# Machine-learning estimates for possibly hypothetical materials (not simulated directly)

We ran ML-r2SCAN+D3 on amorphous Ga<sub>14</sub>Ge<sub>9</sub>As<sub>34</sub>Sb<sub>11</sub>S<sub>32</sub> (remark: a learned potential made the glass) and found that its E<sub>form</sub> is -0.2 eV atom⁻¹.

We ran ML-r²SCAN on amorphous Si86Al14 oxynitride with 29% N (remark: a learned potential made the glass) and found that its E<sub>form</sub> is -2.3 eV atom⁻¹.

When amorphous (Ta<sub>2</sub>O<sub>5</sub>)<sub>0.52</sub>(Al<sub>2</sub>O<sub>3</sub>)<sub>0.25</sub>(La<sub>2</sub>O<sub>3</sub>)<sub>0.23</sub> is calculated with ML-r²SCAN (remark: a learned potential made the glass), the E<sub>form</sub> is -3.2 eV atom⁻¹.

When amorphous (SiO<sub>2</sub>)<sub>0.481</sub>(MgO)<sub>0.449</sub>(La<sub>2</sub>O<sub>3</sub>)<sub>0.07</sub> is calculated with ML-r²SCAN (remark: a learned potential made the glass), the E<sub>form</sub> is -3.1 eV atom⁻¹.

When amorphous (SiO<sub>2</sub>)<sub>0.621</sub>(Y<sub>2</sub>O<sub>3</sub>)<sub>0.262</sub>(Al<sub>2</sub>O<sub>3</sub>)<sub>0.117</sub> is calculated with ML-r²SCAN (remark: a learned potential made the glass), the E<sub>form</sub> is -3.3 eV atom⁻¹.

When amorphous Si6Te4Se90 is calculated with ML-r2SCAN+D3 (remark: a learned potential made the glass), the E<sub>form</sub> is 0.0 eV atom⁻¹.

When amorphous (Al<sub>2</sub>O<sub>3</sub>)<sub>0.59</sub>(SiO<sub>2</sub>)<sub>0.291</sub>(Y<sub>2</sub>O<sub>3</sub>)<sub>0.12</sub> is calculated with ML-r²SCAN (remark: a learned potential made the glass), the E<sub>form</sub> is -3.2 eV atom⁻¹.

We ran ML-r²SCAN on amorphous (Y<sub>2</sub>O<sub>3</sub>)<sub>0.509</sub>(Al<sub>2</sub>O<sub>3</sub>)<sub>0.377</sub>(TiO<sub>2</sub>)<sub>0.113</sub> (remark: a learned potential made the glass) and found that its E<sub>form</sub> is -3.5 eV atom⁻¹.